C2/m CuAl(001) on P63/mmc BN(0001) by ML-r²SCAN+rVV10 with HSE06 band edges (remark: this method failed a lab check) → n-type Schottky barrier 2.38 eV
Ba2AsI in R-3m, (11-20) slab by ML-r²SCAN+rVV10 → surface energy per unit area 0.57 J/m^2
TaMoBe4 in P-3m1 by ML-r2SCAN → formation energy -0.28 eV atom⁻¹
zinc silicon nitride (ZnSiN2) in Pna21, Si_Zn + Zn_Si antisite pair, charge: 0 by ML-r2SCAN → close anti-site pair energy 2.98 eV